Properties predicted by machine learning for known or invented materials (not simulated directly)

Calculations on CoCrAs2O8 (space group P21/m) with ML-r²SCAN+U yield a Poisson ratio of 0.194.